Read every value below as a machine-learned estimate of what the stated method would give, not as a calculation or measurement. Some random noise has been added.

If surrogate r2SCAN is used for the amorphous Al0.6Hf0.4O1.7/SiGe(001) heterointerface hosting the Mo interstitial (remark: an idealized interface; a learned potential made the glass), the resulting segregation energy per dopant atom is -0.2 eV.
Here the cluster binding energy (isolated neutral vacancy and dopants minus the neutral cluster) for a vacant site bordered by one In and three Sn in substitutional positions in Ge (Fd-3m) is given by surrogate HSE06 as 2.9 eV.
Here the pair binding strength (energy by which the neutral pair lies below its separate neutral constituents) for the Ag interstitial paired with Mg occupying one Si site at nearest-neighbour distance in SiGe, ordered as zinc blende (the real alloy is random) is given by surrogate HSE06 as 1.5 eV.
If you need the overall binding energy for the dopant-decorated vacancy Be4V in Si (remark: all defects neutral), surrogate HSE06 gives 5.80 eV.
Property: interstitial-to-cluster binding energy; system: the complex formed when an interstitial vanadium atom joins a vacant site bordered by two S in substitutional positions in Si (remark: all defects neutral); surrogate HSE06 value: about 2.10 eV.
The surrogate HSE06 defect-defect binding energy for interstitial Ni and a single Co atom replacing Ga on neighbouring sites in GaAs (F-43m) (remark: all defects neutral) is 1.2 eV.
The surrogate HSE06 value of the pair stabilization energy (energy saved by combining two neutral defects into a neutral complex) for wurtzite ZnO containing N at a site normally held by O and an interstitial Cr atom as nearest neighbours is 3.05 eV.
For reference, the surrogate HSE06 pair binding strength (energy by which the neutral pair lies below its separate neutral constituents) for the first-neighbour pair formed by one Mn atom in an interstitial position and Ga at a site normally held by Si in SiGe, ordered as zinc blende (the real alloy is random) is 1.03 eV.
For the bulk-to-interface transfer energy (dopant energy at the best interface site minus that in the semiconductor) for Se on the Si sublattice at the interface of LaSn3 on Si(001) (remark: an idealized interface), the surrogate r2SCAN value is about -2.06 eV.
The surrogate HSE06 functional places the defect binding energy (pair and separate parts all uncharged, positive means bound) for the Au_i defect and one Br atom in place of a host O atom side by side in monoclinic HfO2 at 2.6 eV.
Surrogate r2SCAN puts the segregation energy per atom (most stable interface position minus a position inside the semiconductor) for Ga at a site normally held by Si at the junction of amorphous Ga2O3 and Si(001) (remark: an idealized interface; a learned potential made the glass) at 0.36 eV.
In the surrogate HSE06 description of the Au interstitial as a nearest neighbour of Pt at an interstitial site in SiGe, the pairing energy (isolated neutral defects minus neutral pair, positive if bound) is about 1.62 eV.
The interfacial segregation energy (energy at the preferred interface site, taking the semiconductor interior as zero) for an extra O atom between lattice sites at the buried interface of PtGe (MnP type)-covered Si(001) (remark: an idealized interface), according to surrogate r2SCAN, is -0.56 eV.
Our surrogate HSE06 estimate of the pair stabilization energy (energy saved by combining two neutral defects into a neutral complex) for a single Ti interstitial and the Cr_i defect on neighbouring sites in Si (Fd-3m) is 0.9 eV.
